Surrogate-model predictions

B(01-12) [R-3m] with a Mo₅Si₃(100) [I4/mcm] overlayer was studied in surrogate r2SCAN+rVV10 (remark: this method failed a lab check: work of separation), where its work of separation equals 4.1 J/m^2.
Within surrogate r2SCAN+rVV10, Ag₂BaSnS₄(010) [I222] with a SrF₂(111) [Fm-3m] overlayer is found to have a work of separation of 0.3 J/m^2.
TiSi(210) [Pnma] with a Ni(100) [Fm-3m] overlayer was studied in surrogate r2SCAN+rVV10, where its work of separation equals 4.6 J/m^2.
Within surrogate r2SCAN+rVV10, RbCaF₃(110) [Pm-3m] with a SnO₂(110) [P4₂/mnm] overlayer is found to have a work of separation of 1.1 J/m^2.
Within surrogate r2SCAN+rVV10, FeSi₂(110) [Cmce] with a Si(100) [Fd-3m] overlayer is found to have a work of separation of 2.2 J/m^2.
Within surrogate r2SCAN+rVV10, Fm-3m Li2S(110) on Pnma MoO3(100) is found to have a work of separation of 0.6 J/m^2.
Within surrogate r2SCAN+rVV10, MoP₂(010) [Cmc2₁] with a PaAs(100) [Fm-3m] overlayer is found to have a work of separation of 1.6 J/m^2.
Sc₂O₂S(0001) [P6₃/mmc] with a Mg(10-10) [P6₃/mmc] overlayer was studied in surrogate r2SCAN+rVV10 (remark: this method failed a lab check: work of separation), where its work of separation equals 0.7 J/m^2.
Within surrogate r2SCAN+rVV10, SrS(100) [Fm-3m] with a Cd(0001) [P6₃/mmc] overlayer (remark: this method failed a lab check: work of separation) is found to have a work of separation of 0.5 J/m^2.
Ni₃S₂(10-11) [R32] with an Ac(111) [Fm-3m] overlayer was studied in surrogate r2SCAN+rVV10, where its work of separation equals 2.3 J/m^2.
CuAu(101) on MgF2(100) (rutile structure) was studied in surrogate r2SCAN+rVV10 (remark: this method failed a lab check: a work of adhesion's change between two substrates), where its work of separation equals 0.4 J/m^2.
TlBiTe₂(10-14) [R-3m] with an IrO₂(100) [P4₂/mnm] overlayer was studied in surrogate r2SCAN+rVV10 (remark: this method failed a lab check: work of separation), where its work of separation equals 1.5 J/m^2.
Within surrogate r2SCAN+rVV10, Pt₂Si(101) [I4/mmm] with a Ru(10-10) [P6₃/mmc] overlayer is found to have a work of separation of 3.7 J/m^2.
Mg(0001) [P6₃/mmc] with a Co₂MnGa(110) [Fm-3m] overlayer was studied in surrogate r2SCAN+rVV10, where its work of separation equals 2.5 J/m^2.
Within surrogate r2SCAN+rVV10, Fm-3m LaSe(100) on Fm-3m PbS(111) (remark: this method failed a lab check: work of separation) is found to have a work of separation of 0.7 J/m^2.
Pnma YF3(010) on Fm-3m Mg2Ge(110) was studied in surrogate r2SCAN+rVV10, where its work of separation equals 0.9 J/m^2.
AgLaOS(102) [P4/nmm] with a CsCl(100) [Pm-3m] overlayer was studied in surrogate r2SCAN+rVV10, where its work of separation equals 0.5 J/m^2.
Within surrogate r2SCAN+rVV10, DyCl₃(001) [Cmcm] with a HfMo₂(100) [Fd-3m] overlayer (remark: this method failed a lab check: work of separation) is found to have a work of separation of 1.3 J/m^2.
Sc(0001) on top of rutile-structured TiO₂(110) was studied in surrogate r2SCAN+rVV10 (remark: this method failed a lab check: a work of adhesion's change between two substrates), where its work of separation equals 3.6 J/m^2.
Ru(0001) [P6₃/mmc] with a Co₂FeSi(111) [Fm-3m] overlayer was studied in surrogate r2SCAN+rVV10, where its work of separation equals 4.7 J/m^2.
Within surrogate r2SCAN+rVV10, NdPt₂(111) [Fd-3m] with a NbTe₂(20-1) [C2/m] overlayer is found to have a work of separation of 1.7 J/m^2.
ScAlO₃(001) [Pnma] with a Cu₃Au(110) [Pm-3m] overlayer was studied in surrogate r2SCAN+rVV10 (remark: this method failed a lab check: work of separation), where its work of separation equals 1.4 J/m^2.
Within surrogate r2SCAN+rVV10, P63/mmc Cd(10-11) on P-62m Pd2Ge(11-21) is found to have a work of separation of 2.1 J/m^2.
AlAsO₄(01-12) [P3₁21] with a K₃AuO(110) [Pm-3m] overlayer was studied in surrogate r2SCAN+rVV10, where its work of separation equals 1.6 J/m^2.
Pd₄Se(001) [P-42₁c] with a LaTe(100) [Fm-3m] overlayer was studied in surrogate r2SCAN+rVV10, where its work of separation equals 2.7 J/m^2.
Tl(0001) on top of YAlO₃(010) was studied in surrogate r2SCAN+rVV10 (remark: this method failed a lab check: a work of adhesion's change between two substrates), where its work of separation equals 1.1 J/m^2.
Fm-3m Cu(111) on Pm-3n Nb3Sn(110) was studied in surrogate r2SCAN+rVV10, where its work of separation equals 3.6 J/m^2.
Within surrogate r2SCAN+rVV10, Ga(010) on top of ZrSi(210) (remark: this method has passed no lab check, and failed one on pairs that react) is found to have a work of separation of 2.1 J/m^2.
Within surrogate r2SCAN+rVV10, NaCl(100) [Fm-3m] with a Mo₃Te₄(11-20) [R-3] overlayer (remark: this method failed a lab check: work of separation) is found to have a work of separation of 0.2 J/m^2.
Within surrogate r2SCAN+rVV10, PaAs₂(001) [P4/nmm] with a TaB₂(10-11) [P6/mmm] overlayer is found to have a work of separation of 1.6 J/m^2.
Within surrogate r2SCAN+rVV10, TiB₂(0001) [P6/mmm] with a W(111) [Im-3m] overlayer is found to have a work of separation of 5 J/m^2.
Within surrogate r2SCAN+rVV10, Fd-3m PrMg2(111) on Im-3m Fe(111) is found to have a work of separation of 3.1 J/m^2.